Rough figures, taken from calculations and perturbed at random.

The approximate HSE06 number for the energy relative to the main interface site (in place of Ga, in the first atomic layer of In0.5Ga0.5P) of Al in place of Ga or In at the interface of In0.5Ga0.5P on GaAs(001) (1.56×10¹⁴ per cm²) is 0.0 eV.
For the Si-on-Al or Si-on-Ga substitutional defect at the interface of Al$_{0.5}$Ga$_{0.5}$As on (001) GaAs (1.56×10¹⁴ per cm²), approximate r2SCAN gives the energy relative to the main interface site (in place of Ga, in the first atomic layer of Al0.5Ga0.5As) as 0.00 eV.
The predicted energy relative to the main interface site (in place of Ga, in the first atomic layer of GaAs) for Mn in place of Al or Ga at the interface of Al0.25Ga0.75As on GaAs(001) (1.56×10¹⁴ per cm²), using approximate r2SCAN, is about 0.02 eV.
For a system consisting of Si$_{0.75}$Ge$_{0.25}$ on (110) Si with Be substitution for either Ge or Si at the interface (1.19×10¹⁴ per cm²) (remark: the alloy is an ordered stand-in), the approximate r2SCAN energy relative to the main interface site (in place of Si, in the first atomic layer of Si0.75Ge0.25) is 0.0 eV.
System: the Fe-on-Al or Fe-on-In substitutional defect at the interface of In$_{0.5}$Al$_{0.5}$As on (001) InP (1.43×10¹⁴ per cm²); functional: approximate HSE06; energy relative to the main interface site (in place of In, in the third atomic layer of InP): 0.03 eV.
Within approximate r2SCAN, the energy relative to the main interface site (in place of In, in the interior of In0.5Al0.5As) for Ge replacing Al, Ga or In at the interface of In$_{0.5}$Al$_{0.5}$As grown on (001) In$_{0.5}$Ga$_{0.5}$As (1.44×10¹⁴ per cm²) comes to about 0.09 eV.
Our approximate HSE06 estimate of the energy relative to the main interface site (in place of Ge, in the interior of Ge) for GaAs on Ge(110) with Al incorporated on Ge sites at the interface (1.46×10¹⁴ per cm²) is about 0.23 eV.
Going by approximate r2SCAN, the energy relative to the main interface site (in place of In, in the interior of In0.5Ga0.5P) for the Fe-on-Ga or Fe-on-In substitutional defect at the interface of In$_{0.5}$Ga$_{0.5}$P on (001) GaAs (1.56×10¹⁴ per cm²) should be 0.04 eV.
The energy relative to the main interface site (in place of Ge, in the interior of Ge) that approximate r2SCAN assigns to thallium substituted for germanium or silicon at the interface of Ge grown on Si(001) (1.69×10¹⁴ per cm²) is about -0.11 eV.
Our approximate r2SCAN estimate of the energy relative to the main interface site (in place of As, in the first atomic layer of GaAs) for the Bi-on-As or Bi-on-P substitutional defect at the interface of In$_{0.5}$Ga$_{0.5}$P on (001) GaAs (1.56×10¹⁴ per cm²) is about 0.1 eV.
When Ga in place of Ge or Si at the interface of Ge on Si(111) (1.95×10¹⁴ per cm²) is treated with approximate r2SCAN, the energy relative to the main interface site (in place of Si, in the first atomic layer of Si) is about 0.25 eV.
The approximate r2SCAN prediction for the energy relative to the main interface site (in place of N, in the interior of GaN) of Sb replacing N at the interface between AlN and the GaN(0001) substrate (2.85×10¹⁴ per cm²) is 0.03 eV.
